Machine-learning estimates, not calculations

An extra, interstitial F atom paired with a H interstitial in zinc-blende GaAs was studied in ML-estimated HSE06, where its binding energy for E_F pinned at the valence band's top equals 0.51 eV.

Within ML-estimated HSE06, silicon substituting for oxygen beside phosphorus on the hafnium site in baddeleyite-type HfO2 is found to have an association energy for P_Hf(-1) + Si_O(-2) → P_Hf–Si_O(-3) of 1.55 eV.

Within surrogate HSE06, the first-neighbour pair formed by a single Li interstitial and Pd on the Si sublattice in diamond cubic Si (space group Fd-3m) is found to have a pair binding energy (Pd_Si(0) + Li_i(+1) → Pd_Si–Li_i(+1)) of 0.32 eV.

P on Si's site next to Te on Si's site in 4H-SiC was studied in ML-HSE06, where its binding energy when E_F lies at the valence band's top equals -0.91 eV.

Within ML-HSE06, Ba substituting for Si and P at a site normally held by Si side by side in β-Si3N4 is found to have a binding energy (positive if they attract) (Ba_Si(-1) + P_Si(+1) → Ba_Si–P_Si(0)) of 1.41 eV.

Within ML-HSE06, Sb at a site normally held by Si as a nearest neighbour of substitutional P on the Si site in Si2N2O (space group Cmc21) is found to have a binding energy for all-neutral constituents of 3.26 eV.

Within ML-estimated HSE06, beryllium substituting for silicon next to strontium substituting for silicon in α-quartz SiO2 is found to have a fixed-charge binding energy for Be_Si(0) + Sr_Si(+1) → Be_Si–Sr_Si(+1) of 3.5 eV.

Within ML-estimated HSE06, a complex of a Re_Sn substitution and a V_O vacancy in rutile SnO2 (space group P42/mnm) is found to have a binding energy of the +5 complex of -2.01 eV.

Within ML-predicted HSE06, the first-neighbour pair formed by Ga on the In sublattice and Ca on the In sublattice in bixbyite In2O3 (space group Ia-3) is found to have a binding energy for E_F pinned at the conduction band's bottom of 0.07 eV.

Within surrogate HSE06, Fe at a site normally held by Zr paired with Ba substituting for Zr at nearest-neighbour distance in monoclinic ZrO2 is found to have a reaction energy gain for Ba_Zr(-2) + Fe_Zr(-2) → Ba_Zr–Fe_Zr(-4) of -0.4 eV.

Zinc at a germanium site next to a hydrogen interstitial in germanium was studied in ML-HSE06, where its binding energy (positive if they attract) (Zn_Ge(-2) + H_i(+1) → Zn_Ge–H_i(-1)) equals 1.1 eV.

The In_Zn-V_Zn pair in crystalline InGaZnO4, with Ga and Zn ordered in rows was studied in ML-HSE06, where its fixed-charge binding energy (q = -1) equals 0.93 eV.

Within estimated HSE06, the complex formed by an interstitial vanadium atom and a missing Al atom in wurtzite AlN (space group P6_3mc, hexagonal) is found to have a pairing energy (energy cost of separating the pair) for v_Al[3−] + vanadium_i[+] ⇌ (v_Al–vanadium_i)[2−] of 3.85 eV.

The Zn_Al-V_O pair in θ-Al2O3 (space group C2/m) was studied in ML-predicted HSE06, where its stabilization energy of the pair in Zn_Al(-1) + v_O(+2) → Zn_Al–v_O(+1) equals 1.78 eV.

A complex of an extra, interstitial Ga atom and a Ga atom at an interstitial site in β-Ga2O3 was studied in surrogate HSE06, where its binding energy (positive if they attract) (Fermi level at the conduction band's bottom) equals 0.69 eV.

Within ML-predicted HSE06, a single Cl interstitial paired with Y at a site normally held by Mg at nearest-neighbour distance in B1 MgO is found to have a reaction energy gain for Y_Mg(+1) + Cl_i(-1) → Y_Mg–Cl_i(0) of 0.86 eV.

Within ML-estimated HSE06, interstitial Be next to interstitial Co in diamond is found to have a binding energy (positive if they attract) (Fermi level at the conduction band's bottom) of 1.44 eV.

Within ML-predicted HSE06, Fe on Hf's site next to Sc on Hf's site in Hf0.5Zr0.5O2 in hafnia's polar orthorhombic form, with Hf and Zr in alternate (001) planes is found to have an equilibrium binding energy at the host's own trapped hole's level of 0.21 eV.

Within ML-HSE06, the C_O substitutional defect adjacent to the Y-on-Si substitution in hafnon (HfSiO4) is found to have an energy lowering upon pairing, C_O(+6) + Y_Si(-1) → C_O–Y_Si(+5) of 4.55 eV.

Hf substituting for La in the first coordination shell of Cd substituting for La in A-type La2O3 was studied in ML-estimated HSE06, where its binding energy with pair and constituents neutral equals 4.55 eV.

A nearest-neighbor pair of a Ni atom at an interstitial site and Mg substituting for Ti in anatase TiO2 was studied in surrogate HSE06, where its energy released by the reaction Mg_Ti(-2) + Ni_i(+2) → Mg_Ti–Ni_i(0) equals 0.72 eV.

The O_N-Li_i complex in wurtzite GaN was studied in surrogate HSE06, where its binding energy (positive if they attract) (between neutral defects) equals -0.33 eV.

The Si-on-S substitution paired with an extra Cl atom between lattice sites at nearest-neighbour distance in 2H-MoS2 was studied in estimated HSE06, where its pair binding energy for a Fermi level at mid-gap equals 1.44 eV.

A N atom occupying a Ge site beside In on the Si site in zinc-blende SiGe (space group F-43m) (an ordered alloy) was studied in ML-predicted HSE06, where its energy gain upon In_Si(-1) + N_Ge(+1) → In_Si–N_Ge(0) equals 1.33 eV.